{"compound": "Ga3Cu2Ni4PRu", "space_group": "#164", "method": "ML-r²SCAN", "Young's modulus E [GPa]": 145}
{"compound": "YCuTeO", "space_group": "#14", "method": "ML-r²SCAN", "Young's modulus E [GPa]": 80}